Machine-learning estimates, not calculations

| formula | functional | remark | interface separation energy [J m-2] |
|---|---|---|---|
| Au(111) deposited on rhombohedral LaAlO$_{3}$(0001) | estimated r2SCAN+rVV10 | this method failed a lab check: work of separation | 0.71 |